Machine-learning estimates, not calculations

Formula  Space group  Case  Functional  Migration barrier [eV]
SiC  No. 186  Cd–vacancy pair moving on the Si sublattice, 4H, q = +2  ML-r²SCAN  4.37
ZrO2  No. 14  interstitial As (As_i) diffusion, monoclinic, q = +3  ML-predicted HSE06  2.58
Al2O3  C2/m  P migration by the vacancy mechanism, θ-phase, on O's site, paired with a vacancy of O, charge +1  ML-r²SCAN  2.7
ZnTe  No. 216  interstitial Ru (Ru_i) diffusion, zinc-blende, q = +1  ML-estimated r²SCAN  0.5
GeO2  P3121  C migration by the vacancy mechanism, α-quartz, on O's site, paired with a vacancy of O, charge 0  ML-predicted r²SCAN  3.1
GaN  No. 186  interstitial Mn (Mn_i) diffusion, wurtzite, q = 0  ML-estimated HSE06  0.91
ZrSiO4  I41/amd  Ge migration by the interstitial mechanism, zircon-type, charge -2  ML-predicted r²SCAN  0.74